Machine-learning estimates, not calculations

With surrogate r2SCAN+rVV10, we obtain for the TiNiSn(110)/tetragonal PbTiO3(100) interface a work of separation of 1.83 J/m².
With surrogate r2SCAN+rVV10, we obtain for the MoP(0001)/B6O(0001) interface (remark: this method failed a lab check: work of separation) a work of separation of 4.28 J/m².
Calculations on P-3m1 PdTe2(0001) on Fm-3m CaSe(100) with surrogate r2SCAN+rVV10 (remark: this method failed a lab check: work of separation) yield a work of separation of 0.38 J/m².
Calculations on the Cr5B3(101)/ZrAl3(001) interface with surrogate r2SCAN+rVV10 yield a work of separation of 4.35 J/m².
Calculations on P-3m1 Sb2Te(0001) on Fd-3m LuIr2(100) with surrogate r2SCAN+rVV10 yield a work of separation of 2.23 J/m².
Calculations on the TbAs(100)/RbI(110) interface with surrogate r2SCAN+rVV10 (remark: this method failed a lab check: work of separation) yield a work of separation of 0.33 J/m².
Calculations on the Ta5Si3(101)/TiSb2(110) interface with surrogate r2SCAN+rVV10 yield a work of separation of 2.96 J/m².
Calculations on P63/mmc TaS2(0001) on P4/mbm Nb3Si2(110) with surrogate r2SCAN+rVV10 yield a work of separation of 2.03 J/m².
Calculations on the body-centered cubic W(110)/MgF2(101) interface with surrogate r2SCAN+rVV10 (remark: this method failed a lab check: work of separation) yield a work of separation of 0.79 J/m².
Calculations on the LaBi(100)/LaS(100) interface with surrogate r2SCAN+rVV10 yield a work of separation of 0.83 J/m².
With surrogate r2SCAN+rVV10, we obtain for the V(110)/In4Te3(010) interface (remark: this method failed a lab check: work of separation) a work of separation of 2.04 J/m².
With surrogate r2SCAN+rVV10, we obtain for Sr(111) on WSi2(110) (remark: this method has passed no lab check, and failed one on pairs that react) a work of separation of 1.82 J/m².
With surrogate r2SCAN+rVV10, we obtain for the Ca2V2O7(100)/InTaO4(010) interface a work of separation of 1.13 J/m².
Calculations on the Ag2MoO4(111)/PdF4(110) interface with surrogate r2SCAN+rVV10 yield a work of separation of 1.66 J/m².
With surrogate r2SCAN+rVV10, we obtain for Fm-3m CeO2(111) on I-42d CuInS2(101) a work of separation of 0.7 J/m².
With surrogate r2SCAN+rVV10, we obtain for C2/m MgV2O6(001) on Cmcm AgCuS(001) a work of separation of 0.62 J/m².